Estimated by a model fitted to DFT

When Be incorporated on the Al sublattice next to Sc incorporated on the Al sublattice (BeAl–ScAl) in α-alumina is calculated with estimated HSE (remark: shallow levels aren't counted), the (0/+) level relative to the valence band maximum is 0.92 eV. We ran ML-estimated HSE on B incorporated on the Si sublattice next to interstitial K (B_{Si}–K_{i}) in zircon-type hafnium silicate (remark: shallow levels aren't counted) and found that its (+/2+) level relative to the valence band maximum is 0.14 eV. When Ga on C's site next to interstitial N in 4H-SiC [P63mc] is calculated with ML-predicted HSE (remark: shallow levels aren't counted), the (0/+) level relative to the valence band maximum is 1.05 eV. When F on O's site next to interstitial Cu in monoclinic HfO2 [P21/c] is calculated with surrogate HSE (remark: shallow levels aren't counted), the (2+/3+) level relative to the valence band maximum is 2.07 eV. When a substitutional Ge dopant next to a substitutional Ti dopant (GeC–TiC) in diamond (carbon) is calculated with estimated HSE (remark: shallow levels aren't counted), the (-/0) level relative to the valence band maximum is 4.46 eV. We ran estimated HSE on Al incorporated on the Si sublattice next to O incorporated on the N sublattice (AlSi–ON) in beta-silicon nitride (remark: shallow levels aren't counted) and found that its (2-/0) level relative to the valence band maximum is 4.79 eV. When Mn on Ga's site next to interstitial C in zinc-blende GaAs [F-43m] is calculated with ML-estimated HSE (remark: shallow levels aren't counted), the (2-/-) level relative to the valence band maximum is 1.33 eV. When K incorporated on the Ga sublattice next to W incorporated on the Zn sublattice (KGa–WZn) in IGZO [P2/m] (ordered alloy) is calculated with ML-predicted HSE (remark: shallow levels aren't counted), the (0/+) level relative to the valence band maximum is 2.7 eV.